Surrogate-model predictions

ML-estimated r²SCAN+rVV10 run on film of Pm3̄m HoRh (111) on Fm3̄m CoSi₂ (111) finished: W_sep = 3.78 J m-2
ML-estimated r²SCAN+rVV10 run on P4/mmm TiAl(101) on P63mc CdS(11-20) (remark: this method failed a lab check: work of separation) finished: W_sep = 1.85 J m-2
ML-estimated r²SCAN+rVV10 run on film of Pm3̄m ScAl₃ (110) on Pnma Nd₂S₃ (101) (remark: this method failed a lab check: work of separation) finished: W_sep = 1.21 J m-2
ML-estimated r²SCAN+rVV10 run on film of Pbcn Mo₂C (101) on R3̄m Pt₂Te₃ (0001) finished: W_sep = 2.07 J m-2
ML-estimated r²SCAN+rVV10 run on P63/mmc Cd(10-10) on P-421c Pd4Se(110) finished: W_sep = 3.12 J m-2
ML-estimated r²SCAN+rVV10 run on film of P6/mmm BaAg₅ (112̄1) on I4̄2d AgGaTe₂ (110) (remark: this method failed a lab check: work of separation) finished: W_sep = 1.01 J m-2
ML-estimated r²SCAN+rVV10 run on film of Im3̄m W (110) on I4/m Ti₅Te₄ (100) finished: W_sep = 1.63 J m-2
ML-estimated r²SCAN+rVV10 run on film of I4₁/amd LuVO₄ (100) on P3̄m1 PtS₂ (0001) finished: W_sep = 0.38 J m-2
ML-estimated r²SCAN+rVV10 run on Cmc21 SrBi2Ta2O9(100) on P-4m2 InGaP2(001) [zincblende (100)] finished: W_sep = 1.44 J m-2
ML-estimated r²SCAN+rVV10 run on P63/mmc Mg(0001) on Pbam Ru5Si3(010) finished: W_sep = 2.82 J m-2
ML-estimated r²SCAN+rVV10 run on film of Fm3̄m Mg₂Si (111) on P4/nmm SnO (001) finished: W_sep = 0.5 J m-2
ML-estimated r²SCAN+rVV10 run on film of Fm3̄m ThN (100) on Cmcm SrSn (010) finished: W_sep = 0.83 J m-2